ML-r²SCAN predicts that InGa2YO6 (indium gallium yttrium oxide) (space group R3, no. 146) has a crystal density of 6.4 g cm⁻³.